TiAl(101)/Y2O3(110) by ML-r2SCAN+rVV10 with HSE06 band edges => electron barrier 1.5 eV
Cu3Au(111) on ZrO2(−111) (baddeleyite structure) by ML-r2SCAN+rVV10 with HSE06 band edges => electron barrier 1.6 eV
Pd(001) on ScN(001) (rock salt structure) by ML-r2SCAN+rVV10 with HSE06 band edges => electron barrier 0.2 eV
Rh(111) on LaInO3(100) (orthorhombic perovskite structure) by ML-r2SCAN+rVV10 with HSE06 band edges => electron barrier 1.8 eV
Zn(0001)/SrO(001) by ML-r2SCAN+rVV10 with HSE06 band edges => electron barrier 2.2 eV
Sr(111)/BaF2(111) by ML-r2SCAN+rVV10 with HSE06 band edges => electron barrier 1.3 eV
La(111)/Hf-terminated SrHfO3(101) by ML-r2SCAN+rVV10 with HSE06 band edges => electron barrier 1.2 eV
RuAl(110)/NaTaO3(120) by ML-r2SCAN+rVV10 with HSE06 band edges => electron barrier 0.3 eV